# Properties predicted by machine learning for possibly hypothetical materials (not first-principles results)

Al0.375Ga0.625N/In0.125Al0.375Ga0.5N on Al0.625Ga0.375N(0001)
functional: ML-HSE06 + spin-orbit coupling
remark: this method failed a lab check
valence band offset ΔEv (positive if lower in In0.125Al0.375Ga0.5N): -0.24 eV

junction between Zn0.125Mg0.875Se0.875Te0.125 and AlAs1−xSbx (x = 0.5), coherently strained to (001)-oriented Al0.8125Ga0.1875Sb
functional: ML-HSE06 + spin-orbit coupling
remark: this method failed a lab check
valence band offset ΔEv (positive if lower in AlAs0.5Sb0.5): -1.45 eV